calcium platinum fluoride CaPtF6 in C2/m / ML-r2SCAN / bulk modulus 29.3 GPa
Fe3Ge on 3C-SiC(001) / ML-r2SCAN with HSE06 band edges (remark: this method failed a lab check) / electron barrier 0.43 eV
lanthanum scandium uranium oxide La3ScU2O12 in P4_2/mnm / ML-r2SCAN / static dielectric constant 21.0
P41212 TeO2(101) on Cmcm SnSe(010), fit 2 / ML-r2SCAN+rVV10 with HSE06 band edges / valence offset (film less substrate) -2.76 eV
CeHf2O6 in C2/c / ML-r2SCAN (remark: without LO-TO splitting) / highest zone-center phonon frequency 714 cm⁻¹
ZnS0.3125Se0.6875/GaSb on InP(001) / ML-HSE06+SOC (remark: this method failed a lab check) / hole barrier from the first layer into the second -1.66 eV
Li2Ca15V2P9F15 in P6_3/mcm, phosphorus-on-fluorine antisite, optimal growth conditions for forming the defect / ML-r2SCAN with HSE06 band edges (remark: further charges may be stable) / formation energy with Fermi level in mid gap 2.43 eV
Ga2AsSb(110) contacted by Ni2In / ML-r2SCAN / interface energy 0.20 J/m²
ScTi2Mn intermetallic in Pmmn, (001) facet / ML-r2SCAN / surface energy 1.36 J/m²
Ca8Si3Sn6Ir4 in Cm / ML-PBEsol / resistivity at 300 K 71 μΩ cm
Zn2CrO4(TeO3) in P2_1, tellurium-on-zinc antisite, optimal growth conditions for forming the defect / ML-r2SCAN with HSE06 band edges (remark: further charges may be stable) / formation energy with Fermi level in mid gap 1.05 eV
ScNbFe3Ni intermetallic in R3m / ML-r2SCAN / formation energy -0.12 eV per atom
Fm-3m CaF2(110) on P42/mnm Bi2MgO6(110) / ML-r2SCAN+rVV10 with HSE06 band edges / valence offset (film less substrate) -1.57 eV
thallium copper zirconium sulfide Tl2Cu2Zr3S8 in C2/m, interstitial copper (Cu_i) diffusion, ion charge: 1, path: the easiest / ML-HSE06 on a learned potential's paths / migration barrier 0.54 eV
Ta2Nb6W intermetallic in I4/mmm / ML-r2SCAN / plasma frequency 7.36 eV
MgNiAl6O12 in R-3 / ML-r2SCAN / formation energy -2.90 eV per atom
Ag(111) deposited on Ta2Si(101) (CuAl2 type) / ML-r2SCAN+rVV10 (remark: this method failed a lab check) / work of separation 2.65 J/m²
SrTiO3(100)/In2Si2O7(010) interface / ML-r2SCAN+rVV10 (remark: this method failed a lab check) / work of separation 1.82 J/m²
Hg0.5625Cd0.4375S0.75Se0.25/Zn0.75Mg0.25Se on InP(001) / ML-HSE06+SOC (remark: this method failed a lab check) / hole barrier from the first layer into the second 0.11 eV
Al3Sn2F17 in R-3m, (10-11) surface / ML-r2SCAN / surface energy 0.78 J/m²
Tl2Cd2SeO6 in C2/m / ML-r2SCAN / formation energy -0.94 eV per atom
potassium yttrium manganese oxide KY2MnO5 in Immm / ML-r2SCAN+U (remark: without LO-TO splitting) / highest zone-center phonon frequency 695 cm⁻¹
SnHfO4 in P2/c, (010) surface / ML-BEEF-vdW, on RPBE's structures / adsorption energy of Cl by BEEF-vdW 0.35 eV
BeTe(001) contacted by VNi2Ga / ML-r2SCAN with HSE06 band edges (remark: this method failed a lab check) / electron barrier 1.91 eV
Si7Sn8GeSe32 in Pnnm / ML-r2SCAN+rVV10 / formation energy -0.41 eV per atom
Mn3(BO3)4 in I-43d, temperature: 300 / ML-r2SCAN / mean lattice thermal conductivity with one isotope of each element at 300 K by the Boltzmann equation in r2SCAN 3.9 W/(m K)
Sr17YZn2In2Rh10 in P-3m1 / ML-r2SCAN / plasma frequency 2.11 eV
thallium gallium aluminum iodide TlGaAlI3 in P2_1/m / ML-r2SCAN+rVV10 / mean electron effective mass 0.39 electron masses
BaSi(PO4)2 in C2/m, W on Si's site, in the growth that favours it most / ML-r2SCAN with HSE06 band edges (remark: further charges may be stable) / formation energy with Fermi level in mid gap 1.69 eV
Ga2Te5(121)/AuBr(001) interface / ML-r2SCAN+rVV10 (remark: this method failed a lab check) / work of separation 0.20 J/m²
SrLaC4 in I4mm / ML-r2SCAN / mean linear thermal expansion at 300 K 11.4 ppm/K
Zn2Ga2Te2S3 in P-3m1, (0001) facet / ML-r2SCAN+rVV10 / ionization potential 5.31 eV